Estimates, from a fitted model

compound | ML-estimated point of fusion [K]
PZn: 1200
Ir5Si3: 1900
Hg9In4: 370
KGa2Br7: 480
AgNdS2: 1500
rubidium calcium bromide: 970
KCs2InF6: 1300
KNi2: 1000